These calculated values have been blurred a little, so none is exact

Formula	Space group	Case	Theory	Remark	Result
monoclinic HfO2	P21/c	nearest-neighbor pair of an oxygen vacancy and calcium in place of one hafnium atom	approximate HSE06	-	ε(0/-1) measured down from the conduction band edge 0.84 eV
rutile GeO2	-	Ge vacancy	approximate HSE06	v_Ge(-4) may not be converged; v_Ge can rearrange into a lower defect	thermodynamic charge transition level (-3/-4) from the valence band 2.31 eV
β-Ga2O3	-	single Si atom replacing Ga and the N_O substitutional defect on neighbouring sites	approximate HSE06	-	transition level above valence band (+2/+1) 1.32 eV
Hf0.5Zr0.5O2 in hafnia's polar orthorhombic form, with Hf and Zr in alternate (001) planes	-	interstitial H atom and O at an interstitial site on neighbouring sites	approximate HSE06	-	association energy for H_i(+1) + O_i(-2) → H_i–O_i(-1) 0.28 eV
SiGe	F-43m	migration of interstitial silver, ordered zinc-blende, charge +1	approximate r2SCAN	-	kinetic barrier to long-range diffusion (in all three dimensions) 0.62 eV
silicon	-	0 state of Ni atom at an interstitial site	approximate r2SCAN	-	energy barrier for diffusion (excluding formation) (in all three dimensions) 0.05 eV
wurtzite GaN	P63mc	Mn_Ga-O_N complex	approximate HSE06	-	reaction energy gain for Mn_Ga(+1) + O_N(+1) → Mn_Ga–O_N(+2) -0.28 eV
4H-SiC	-	N_C substitutional defect immediately neighbouring S at a site normally held by C	approximate HSE06	-	pair binding energy at total charge +1 0.43 eV